{"formula": "TiN(001) on LaScO3(100) (orthorhombic perovskite structure)", "xc": "ML-r2SCAN+rVV10", "remark": "this method failed a lab check", "contact angle [degrees]": 107}
{"formula": "K(110) on Ta2O5(111)", "xc": "ML-r2SCAN+rVV10", "remark": "this method failed a lab check", "contact angle [degrees]": 0}
{"formula": "Cu(001) on Li2O(110)", "xc": "ML-r2SCAN+rVV10", "remark": "this method failed a lab check", "contact angle [degrees]": 117}
{"formula": "Ta(110) on Sr2TiO4(001)", "xc": "ML-r2SCAN+rVV10", "remark": "this method failed a lab check", "contact angle [degrees]": 117}
{"formula": "Pt(111) on Mo-ended Mo2B(001) (CuAl2 structure)", "xc": "ML-r2SCAN+rVV10", "remark": "this method failed a lab check", "contact angle [degrees]": 0}
{"formula": "AgMg(110) on YF3(001)", "xc": "ML-r2SCAN+rVV10", "remark": "this method failed a lab check", "contact angle [degrees]": 102}
{"formula": "Nb(110) on RuB2(110)", "xc": "ML-r2SCAN+rVV10", "remark": "this method failed a lab check", "contact angle [degrees]": 18}
{"formula": "Fe(110) on MgWO4(−111)", "xc": "ML-r2SCAN+rVV10", "remark": "this method failed a lab check", "contact angle [degrees]": 120}
{"formula": "In(101) on CoO-ended PtCoO2(01−11)", "xc": "ML-r2SCAN+rVV10", "remark": "this method failed a lab check", "contact angle [degrees]": 0}
{"formula": "Cu(001) on Ta2Si(112)", "xc": "ML-r2SCAN+rVV10", "remark": "this method failed a lab check", "contact angle [degrees]": 34}
{"formula": "La(111) on PbF2(111)", "xc": "ML-r2SCAN+rVV10", "remark": "this method failed a lab check", "contact angle [degrees]": 56}
{"formula": "NiAl(110) on B-ended TaB2(0001)", "xc": "ML-r2SCAN+rVV10", "remark": "this method failed a lab check", "contact angle [degrees]": 56}